Rough figures, taken from calculations and perturbed at random.

For the complex formed by Sr substituting for Hf and the O vacancy in hafnium oxide (HfO$_{2}$) (Pca2$_{1}$), the approximate HSE06 metastable transition level above valence band (-3/-4) is 5.7 eV.
The approximate HSE06 data give the metastable transition level above valence band (+2/+1) for the complex formed by As substituting for N and Zn substituting for Ga in wurtzite gallium nitride (P6$_{3}$mc) (remark: As_N–Zn_Ga can rearrange into a lower defect) as -0.09 eV.
Q: What is the approximate r²SCAN metastable transition level above valence band (-1/-2) for the complex formed by Be substituting for Ga and the In vacancy in CuAu-type InGaAs$_{2}$ (ordered arrangement of the alloy atoms) (remark: Be_Ga–v_In can rearrange into a lower defect)? A: about 0.3 eV.
Within the approximate r²SCAN approximation, the metastable transition level above valence band (+3/+2) for the complex formed by C substituting for O and C substituting for O in HZO (HfZrO$_{4}$) (Pc, ordered arrangement of the alloy atoms) (remark: a level of C_O–C_O may be missing) takes the value about 0.4 eV.
Within approximate HSE06, the metastable transition level above valence band (+1/0) for Si on N's site next to interstitial H in beta-Si3N4 (P63/m) comes to 1.5 eV.
In the case of the complex formed by interstitial H and interstitial H in rutile titanium dioxide (remark: sensitive to the host's soft mode), the metastable transition level above valence band (+1/0) from approximate HSE06 is 3.49 eV.
Within approximate HSE06, the metastable transition level above valence band (-2/-3) for the Ge vacancy in alpha-quartz germanium dioxide (P3$_{1}$21) (remark: v_Ge can rearrange into a lower defect) comes to 5.14 eV.
For Zr on In's site next to interstitial O in bixbyite In2O3 (Ia-3), the metastable transition level above valence band (+1/0) at the approximate r²SCAN level of theory is about 1.13 eV.
For interstitial H in monoclinic hafnium oxide (P2$_{1}$/c), the approximate HSE06 metastable transition level above valence band (+1/0) is 5.46 eV.
With the approximate HSE06 functional, the metastable transition level above valence band (+1/0) for interstitial H in zinc blende aluminum arsenide (F$\bar{4}$3m) works out to about 1.76 eV.
